Estimated by a model fitted to DFT

{"formula": "LaTe(100) on top of PtAl(100)", "xc": "ML-r2SCAN+rVV10", "work of separation (WoS) [J m-2]": 1.75}
{"formula": "Ta₄N₅(001) on top of AgCd₂GaS₄(100)", "xc": "ML-r2SCAN+rVV10", "remark": "this method failed a lab check: work of separation", "work of separation (WoS) [J m-2]": 1.32}
{"formula": "FeSn(0001) on top of CuNbO₃(021)", "xc": "ML-r2SCAN+rVV10", "remark": "this method failed a lab check: work of separation", "work of separation (WoS) [J m-2]": 1.41}
{"formula": "HgCdTe₂(001) [zincblende (100)] on top of CuGaSe₂(110)", "xc": "ML-r2SCAN+rVV10", "work of separation (WoS) [J m-2]": 0.25}
{"formula": "P63/mmc Be(0001) on I4/mcm Mo5Si3(110)", "xc": "ML-r2SCAN+rVV10", "work of separation (WoS) [J m-2]": 4.04}
{"formula": "Hf₂Si(101) on top of Na₂PtO₂(011)", "xc": "ML-r2SCAN+rVV10", "remark": "this method failed a lab check: work of separation", "work of separation (WoS) [J m-2]": 1.52}
{"formula": "Ca-terminated CaZrO₃(010) (orthorhombic perovskite structure)–Pd(111) interface", "xc": "ML-r2SCAN+rVV10", "remark": "this method failed a lab check: a work of adhesion's change between two substrates", "interfacial cleavage energy [J m-2]": 1.24}
{"formula": "SmRh(110) on top of LaYO₃(100)", "xc": "ML-r2SCAN+rVV10", "remark": "this method failed a lab check: work of separation", "work of separation (WoS) [J m-2]": 1.78}
{"formula": "CaAgP(10-10) on top of InP(111)B", "xc": "ML-r2SCAN+rVV10", "work of separation (WoS) [J m-2]": 1.71}
{"formula": "AlInP₂(001) [zincblende (100)] on top of tetragonal HfO₂(001)", "xc": "ML-r2SCAN+rVV10", "work of separation (WoS) [J m-2]": 0.54}
{"formula": "Ta-terminated TaN(0001) (ε-TaN structure)–CoAl(110) interface", "xc": "ML-r2SCAN+rVV10", "remark": "this method has passed no lab check, and failed one on pairs that react", "interfacial cleavage energy [J m-2]": 5.27}
{"formula": "Ta₄AlC₃(0001) on top of SrMg₂As₂(0001)", "xc": "ML-r2SCAN+rVV10", "remark": "this method failed a lab check: work of separation", "work of separation (WoS) [J m-2]": 1.79}
{"formula": "Cmcm ZrGe2(021) on Pm-3m MgPd(100)", "xc": "ML-r2SCAN+rVV10", "work of separation (WoS) [J m-2]": 2.84}
{"formula": "fcc Co(110) on top of MgB₂(10-11)", "xc": "ML-r2SCAN+rVV10", "work of separation (WoS) [J m-2]": 3.24}
{"formula": "ZrIr₃(100) on top of AgBr(100)", "xc": "ML-r2SCAN+rVV10", "remark": "this method failed a lab check: work of separation", "work of separation (WoS) [J m-2]": 1.83}
{"formula": "SiO₂(101) (α-cristobalite structure)–Mg(0001) interface", "xc": "ML-r2SCAN+rVV10", "remark": "this method failed a lab check: a work of adhesion's change between two substrates", "interfacial cleavage energy [J m-2]": 0.17}